- Be₀.₉Ti₀.₁O₁.₁ on a 4H-SiC substrate: ML-r2SCAN with hybrid band edges (remark: a learned potential made the glass; this method failed a lab check) electron barrier 0.94 eV
- Al₀.₆Ta₀.₄O₁.₉ on a WSe₂ monolayer substrate: ML-r2SCAN with hybrid band edges (remark: a learned potential made the glass; this method failed a lab check) electron barrier 0.87 eV
- Hf₀.₇Ti₀.₃O₂ on a MoS₂ monolayer substrate: ML-r2SCAN with hybrid band edges (remark: a learned potential made the glass; this method failed a lab check) electron barrier 1.52 eV
- Si₀.₈Zr₀.₂O₂ on a MoTe₂ monolayer substrate: ML-r2SCAN with hybrid band edges (remark: a learned potential made the glass; this method failed a lab check) electron barrier 2.13 eV